Yes — the room-temperature ML-estimated melting point of BaNa2Ca(NO4)2 is 1173 K.
Summary
Al0.3Ga0.7P
ML-estimated fusion temperature: 1800 K
Ca6Ce2Co4Ge7 (RT): ML-estimated melting point = 1600 K
The ML-estimated melting point of K3LaI6 is of order 803 K.
The ML-estimated melting point of LuGd takes the value 1300 K.